Estimates for ideal, clean interfaces

trigonal CaMg₂N₂(0001)/cubic GeTe(100) junction by ML-r2SCAN+rVV10 -> W_sep 0.85 J m⁻²
WC-type ZrTe(101̄1)/monoclinic Cu₂SiS₃(010) junction by ML-r2SCAN+rVV10 (remark: this method failed a lab check: work of separation) -> W_sep 1.88 J m⁻²
cubic NiAl(110)/cubic NaCl(100) junction by ML-r2SCAN+rVV10 (remark: this method failed a lab check: work of separation) -> W_sep 0.29 J m⁻²
Fm-3m HfO2(110) on P41212 SiO2(100) by ML-r2SCAN+rVV10 -> W_sep 2.96 J m⁻²
cubic Pd₁₃Te₃(111)/hexagonal Ta₂AlC(0001) junction by ML-r2SCAN+rVV10 -> W_sep 4.6 J m⁻²
bcc Cr(110)/tetragonal Nb₄N₅(100) junction by ML-r2SCAN+rVV10 -> W_sep 3.35 J m⁻²
C15 ZrW₂(111)/hexagonal BN(0001) junction by ML-r2SCAN+rVV10 (remark: this method failed a lab check: work of separation) -> W_sep 0.78 J m⁻²
tetragonal MnAl(001)/tetragonal LaCuOSe(101) junction by ML-r2SCAN+rVV10 (remark: this method failed a lab check: work of separation) -> W_sep 1.73 J m⁻²
hexagonal MoC(112̄0)/cubic LuRh₂(110) junction by ML-r2SCAN+rVV10 -> W_sep 4.11 J m⁻²
hexagonal Co(101̄0)/tetragonal CoSn₂(100) junction by ML-r2SCAN+rVV10 -> W_sep 2.54 J m⁻²
tetragonal CoPt(101)/rock-salt HgPo(110) junction by ML-r2SCAN+rVV10 -> W_sep 2.08 J m⁻²
hexagonal Hf(0001)/wurtzite-derived Mg₂PN₃(100) junction by ML-r2SCAN+rVV10 (remark: this method failed a lab check: work of separation) -> W_sep 1.98 J m⁻²
hexagonal TiSe(101̄0)/B2 ErMg(100) junction by ML-r2SCAN+rVV10 -> W_sep 2 J m⁻²
cubic ZnSe(110)/tetragonal ZnGa₂Te₄(100) junction by ML-r2SCAN+rVV10 -> W_sep 0.17 J m⁻²
Ga(010)/SrMoO₃(110) (cubic perovskite type) by ML-r2SCAN+rVV10 (remark: this method has passed no lab check, and failed one on pairs that react) -> W_sep 1.41 J m⁻²
413 MAX phase AlTi₄N₃(0001)/tetragonal Mn₂Au(001) junction by ML-r2SCAN+rVV10 -> W_sep 3.81 J m⁻²
TiSi₂(010) (Fddd)/tetragonal TiAl₃(112) junction by ML-r2SCAN+rVV10 -> W_sep 2.85 J m⁻²
orthorhombic ZrGe₂(010)/orthorhombic InSbS₃(001) junction by ML-r2SCAN+rVV10 (remark: this method failed a lab check: work of separation) -> W_sep 1.58 J m⁻²
Ca(001) on CaO(110) (rock salt structure) by ML-r2SCAN+rVV10 (remark: this method failed a lab check: a work of adhesion's change between two substrates) -> W_sep 1.36 J m⁻²
C2/m Pt3Si(110) on Pm-3m RuAl(111) by ML-r2SCAN+rVV10 -> W_sep 4.37 J m⁻²
cubic V₃Sb(110)/α-Ti₂Se(100) junction by ML-r2SCAN+rVV10 -> W_sep 4.34 J m⁻²
antifluorite Mg₂Si(111)/hexagonal ZnS(0001)B junction by ML-r2SCAN+rVV10 -> W_sep 0.73 J m⁻²
Pm-3m HoHg(110) on P63/mmc Cd(0001) by ML-r2SCAN+rVV10 -> W_sep 1.6 J m⁻²
cubic RbI(100)/scheelite-type CaZnF₄(001) junction by ML-r2SCAN+rVV10 -> W_sep 0.41 J m⁻²
hexagonal WN(101̄0)/cubic ZnFe₂O₄(100) junction by ML-r2SCAN+rVV10 (remark: this method failed a lab check: work of separation) -> W_sep 2 J m⁻²
cubic TiC(100)/fcc Cu(110) junction by ML-r2SCAN+rVV10 -> W_sep 2.22 J m⁻²
hexagonal AlB₂(101̄1)/orthorhombic Te₂SO₇(110) junction by ML-r2SCAN+rVV10 (remark: this method failed a lab check: work of separation) -> W_sep 1.12 J m⁻²
Ce(001)/B-terminated VB₂(0001) (aluminium diboride type) by ML-r2SCAN+rVV10 (remark: this method has passed no lab check, and failed one on pairs that react) -> W_sep 4.4 J m⁻²
Pnma BaCu2Se2(100) on P21/c Ca3WO6(010) by ML-r2SCAN+rVV10 -> W_sep 1.23 J m⁻²
cubic BAs(110)/Ruddlesden-Popper Ba₂ZrS₄(001) junction by ML-r2SCAN+rVV10 -> W_sep 0.74 J m⁻²
P63/mmc NiSb(10-10) on P-421c Pd4Se(100) by ML-r2SCAN+rVV10 -> W_sep 2.93 J m⁻²
TaN(101̄0) (P6̄2m)/D022 NbGa₃(101) junction by ML-r2SCAN+rVV10 -> W_sep 3.4 J m⁻²